Calculated results with some random noise added

formula; case; functional; result
rutile germanium dioxide; S interstitial migration, charge state 0; approximate HSE06; migration barrier height along [0 0 1] 0.63 eV
zinc-blende ZnS; He interstitial migration, charge state 0; approximate r²SCAN; ΔE_m for 3D migration 0.19 eV
zircon-type hafnium silicate; Cu interstitial migration, charge state +2, unpaired electrons: 1; approximate r²SCAN; migration barrier height along [0 0 1] 0.36 eV
ordered zinc-blende Si0.5Ge0.5; Ar interstitial migration, charge state 0; approximate r²SCAN; ΔE_m for 3D migration 1.09 eV